{"compound": "Ag4TiTcO6", "space_group": "C2", "method": "ML-r2SCAN", "remark": "without LO-TO splitting", "highest Γ-point phonon frequency [cm-1]": 669}
{"compound": "F-43m ZnTe(110) on Fd-3m Ge(110)", "method": "ML-r²SCAN+rVV10 with HSE06 band edges", "valence-band offset (ZnTe minus Ge) [eV]": -1.0}
{"compound": "Pb3Cu on top of a-ZrO2", "method": "ML-r2SCAN", "remark": "a learned potential made the glass; this method failed a lab check", "effective workfunction Φ_eff [eV]": 4.2}
{"compound": "Mg14HfAl", "space_group": "Amm2", "method": "ML-r2SCAN", "plasma frequency [eV]": 4.1}